Surrogate-model predictions

Crystal & System & Theory & Fixed-charge binding energy for Re_Hf(-1) + Li_i(+1) → Re_Hf–Li_i(0) [eV] \\
\hline
monoclinic HfO2 & Re occupying one Hf site paired with the Li interstitial at nearest-neighbour distance & surrogate HSE06 & 0.6 \\